Estimates for ideal, clean interfaces

At the ML-r2SCAN+rVV10 level, the cubic LaH2 (111)/tetragonal PbTiO3 (100) interface (remark: this method failed a lab check: work of separation) shows a work of interfacial separation of 1.6 J m-2. According to ML-r2SCAN+rVV10, the L12 ThRh3 (110)/tetragonal PbTiO3 (100) interface (remark: this method failed a lab check: work of separation) has a work of interfacial separation of 2.4 J m-2.